Machine-learning estimates, not calculations

According to estimated HSE06 hybrid DFT, a defect pair of an Al substitutional on Si and a Nb substitutional on Si (Al_{Si}–Nb_{Si}) in α-quartz silica has a binding energy of the complex (positive if bound) for Al_{Si}⁰ + Nb_{Si}⁺¹ → (Al_{Si}–Nb_{Si})⁺¹ of 0.32 eV.

At the ML-HSE06 hybrid DFT level, Cu on Ga's site next to interstitial Fe in beta-Ga2O3 (C2/m) shows a binding energy of the complex (positive if bound) for neutral defects of 3.78 eV.

At the ML-predicted HSE06 hybrid DFT level, a defect pair of a Ga substitutional on Al and a Sn substitutional on Al (Ga_{Al}–Sn_{Al}) in aluminum nitride (AlN) shows a binding energy of the complex (positive if bound) for E_F at the CBM of 0.06 eV.

According to surrogate HSE06 hybrid DFT, a defect pair of a Nb substitutional on C and a Sr substitutional on Si (Nb_{C}–Sr_{Si}) in 3C-silicon carbide (F4̄3m) has a binding energy of the complex (positive if bound) for Nb_{C}⁺¹ + Sr_{Si}⁻² → (Nb_{C}–Sr_{Si})⁻¹ of 1.7 eV.

At the ML-estimated HSE06 hybrid DFT level, Be on Al's site next to interstitial C in alpha-Al2O3 (R-3c) shows a binding energy of the complex (positive if bound) for neutral defects of 4.33 eV.

At the ML-HSE06 hybrid DFT level, a defect pair of a Hf substitutional on Ga and a Se substitutional on N (Hf_{Ga}–Se_{N}) in gallium nitride (GaN) shows a binding energy of the complex (positive if bound) for Hf_{Ga}⁺¹ + Se_{N}⁺¹ → (Hf_{Ga}–Se_{N})⁺² of -0.72 eV.

At the ML-HSE06 hybrid DFT level, a defect pair of a B substitutional on Ga and a Cd substitutional on Ga (B_{Ga}–Cd_{Ga}) in gallium phosphide (GaP) shows a binding energy of the complex (positive if bound) for E_F at midgap of 0.13 eV.

At the ML-estimated HSE06 hybrid DFT level, a defect pair of a Mg substitutional on Hf and a P substitutional on O (Mg_{Hf}–P_{O}) in m-hafnia shows a binding energy of the complex (positive if bound) for Mg_{Hf}⁰ + P_{O}⁺⁵ → (Mg_{Hf}–P_{O})⁺⁵ of 4.17 eV.

At the estimated HSE06 hybrid DFT level, Cd on Zn's site next to interstitial N in InGaZnO4 (P2/m) (an ordered alloy) shows a binding energy of the complex (positive if bound) for Cd_{Zn}⁰ + Nᵢ⁺² → (Cd_{Zn}–Nᵢ)⁺² of -0.04 eV.

At the ML-predicted HSE06 hybrid DFT level, a defect pair of a Sr substitutional on Mo and a Ti substitutional on Mo (Sr_{Mo}–Ti_{Mo}) in 2H-molybdenum disulphide (P6₃/mmc) shows a binding energy of the complex (positive if bound) for Sr_{Mo}⁰ + Ti_{Mo}⁻¹ → (Sr_{Mo}–Ti_{Mo})⁻¹ of 0.94 eV.

At the ML-estimated HSE06 hybrid DFT level, a defect pair of a P substitutional on As and H at an interstitial site (P_{As}–Hᵢ) in cubic boron arsenide (F4̄3m) shows a binding energy of the complex (positive if bound) for P_{As}⁰ + Hᵢ⁰ → (P_{As}–Hᵢ)⁰ of 0.59 eV.

At the ML-estimated HSE06 hybrid DFT level, Be on In's site next to C on O's site in bixbyite In2O3 (Ia-3) shows a binding energy of the complex (positive if bound) for Be_{In}⁻¹ + C_{O}⁺⁴ → (Be_{In}–C_{O})⁺³ of 3.05 eV.